Properties predicted by machine learning for possibly hypothetical materials:

| crystal | symmetry | functional | result |
|---|---|---|---|
| BaTl4InCu3HgF16 | Cc, monoclinic | ML-r2SCAN+U | incompressibility 50.0 GPa |
| Hf2S | P63/mmc | ML-r2SCAN meta-GGA | average linear thermal expansion coefficient at 300 K 6.9 ppm/°C |
| Cu2Ni5O8 | P4/mnc, tetragonal | ML-r2SCAN+U | average linear thermal expansion coefficient at 300 K 7.5 ppm/°C |
| YZr4Ir5 | P4/mmm, tetragonal | ML-r2SCAN meta-GGA | plasma frequency 4.95 eV |